Compound & Space group & Theory & Result \\
\hline
Na6VSb6Te11 & Imma & ML-rev-vdW-DF2 & formation energy -0.41 eV/atom \\
rhombohedral HgK3O14Ru4 & R-3m & ML-r²SCAN & modulus of rigidity 70 GPa \\